Estimates from a network trained on simulations:

Sr2AuTe [Cmcm] | ML-r2SCAN+rVV10 | energy of formation: -1.31 eV/atom
SrNi8Ga4 [I4/mmm] | ML-r2SCAN | energy of formation: -0.26 eV/atom